Properties predicted by machine learning for possibly hypothetical materials

According to ML-r2SCAN, SrZr₃O₄F₆ (space group Fm-3m, cubic) (temp. 300 K) has an isotopically pure κ_ph of 4 W m⁻¹ K⁻¹.

At the ML-r²SCAN+rVV10 level, RbGaTe2 (space group P4/mbm) shows an effective hole mass of 0.8 m_0.

According to ML-r²SCAN+rVV10, C4H10Sr2O6P2 (space group P21/c) has an effective hole mass of 7 m_0.

At the ML-r²SCAN+rVV10 level, NaInSnSe4 (space group I-4) shows an estimated E_g of 2.0 eV.

At the ML-HSE06 level, MgAu₂F₈ (space group P2₁/c, monoclinic) shows a high-frequency dielectric constant ε_∞ of 2.4.

At the ML-GW (G0W0 from r²SCAN) level, K₄Al₃ZnSb₃P₂ (space group P2₁/c, monoclinic) shows an estimated E_g of 2.2 eV.

At the ML model of the study of adsorption in HSE06+D4 (starting from r²SCAN's structures) level, the (010) surface of NbGa (space group Pbcm) shows an energy change on carbon adsorption using the HSE06 hybrid functional with Grimme's D4 dispersion of 1.9 eV.

At the ML-r2SCAN level, a (10-11)-oriented surface of Zr₉Mn₈Al₂Ga₁₁ (space group P6₃/mcm, hexagonal) shows a workfunction of 3.9 eV.

According to ML-r²SCAN with HSE06 band edges, Sr-site Sm (Sm_Sr) in Sr₄Ta₂O₉ (space group P6₃/m, hexagonal) (remark: further charges may be stable; 4f levels left out) has a (+/0) level relative to the valence band maximum of 5.0 eV.

At the ML-r²SCAN on a learned potential's paths level, diffusion of interstitial Sn in Sn₃AsSe₄ (space group I-42m, tetragonal) (path: the easiest) shows a migration barrier of 0.4 eV.

According to ML-r²SCAN with HSE06 band edges, Ti2N on InGaAs2(110) (remark: this method failed a lab check) has a barrier height Φ_Bn of -0.1 eV.

According to ML-r2SCAN, the TaPd₃/c-BN (110) metal-semiconductor junction has an energy per unit interface area of 3.9 J/m2.

At the ML-r2SCAN level, CaZr₂Ni₉ (space group R-3m, rhombohedral) shows an E_form of -0.3 eV atom⁻¹.

According to ML-r2SCAN, V₆NiRh₅ (space group Immm, orthorhombic) has an E_form of -0.4 eV atom⁻¹.

At the ML-HSE06 level, a (102)-oriented surface of CaCoSi₄O₁₀ (space group P4/ncc, tetragonal) (from the bulk band edges) shows an IP of 7.0 eV.

According to ML-r2SCAN, a (12-31)-oriented surface of Hf₂Mn₁₂P₇ (space group P-6, hexagonal) has a surface formation energy of 1.6 J/m2.

At the ML-r²SCAN+rVV10 level, Ba₃GaBi₄ (space group I-42m, tetragonal) shows a modulus of rigidity (G) of 14 GPa.

At the ML-r²SCAN+rVV10 with HSE06 band edges level, orthorhombic perovskite-type calcium titanate (100) with a CuPd (110) overlayer shows a barrier height Φ_Bn of 0.5 eV.

At the ML-r²SCAN with HSE06's shift level, amorphous 71Ta₂O₅-23Al₂O₃-6Nb₂O₅ (mol%) (remark: a learned potential made the glass; this method failed a lab check) shows an estimated Tauc optical gap of 4.6 eV.

According to ML-r²SCAN+rVV10 with HSE06 band edges, the gold (110)/1L-ZrS₂ contact (remark: this method failed a lab check) has a barrier height Φ_Bn of 0.3 eV.

At the ML-r²SCAN+rVV10 level, a neutral P vacancy in ZnGa2P2S (space group Pmn21) (P-rich) shows an E_form of 3.9 eV.

At the ML-r2SCAN level, La₁₄Sc₅Cu₄Si₂Sn₂ (space group P-42m, tetragonal) shows an E_form of -0.3 eV atom⁻¹.

According to ML-r²SCAN+rVV10 with HSE06 band edges, the thallium (10-10)/1L-PtSe₂ contact (remark: this method failed a lab check) has a barrier height Φ_Bn of 0.6 eV.

According to ML-HSE06, a (21-30)-oriented surface of BeS (space group P6₃mc, hexagonal) (from the bulk band edges) has an IP of 7.0 eV.

According to ML-r²SCANh, FAl₃₁As₃₁Cl (space group R3m, rhombohedral) has an estimated E_g of 1.6 eV.

According to ML-r2SCAN, BaBe₃O₄ (space group F-43m, cubic) has an ε_s of 12.

At the ML-HSE06 + spin-orbit coupling level, the indium phosphide/In₀.₆₈₇₅Ga₀.₃₁₂₅As₀.₆₈₇₅P₀.₃₁₂₅ interface on a (110) InP substrate (remark: this method failed a lab check) shows a CBO (second layer − the first layer) of -0.2 eV.

At the ML-r²SCAN+rVV10 level, amorphous Mo39Ta33Al28 oxide (remark: a learned potential made the glass) shows a tensile modulus of 66 GPa.

According to ML-r²SCAN+U, Ba2MnZrO6 (space group Fm-3m) has an E_form of -3.1 eV atom⁻¹.

At the ML model of the study of a defect (r²SCAN, against HSE06's band edges) level, H at an interstitial site (Hᵢ) in GaNb₃O₉ (space group Pmc2₁, orthorhombic) (remark: further charges may be stable) shows a formation energy of the defect with the Fermi level at mid-gap, under growth conditions that favour it of -0.7 eV.

According to ML-r2SCAN, K2LiAlW3O12 (space group R-3m) has a modulus of rigidity (G) of 32 GPa.

At the ML-r²SCAN+rVV10 level, 2L-Ti₂PS₂ (remark: this method failed a lab check) shows a work of separation W_sep of 0.37 J/m2.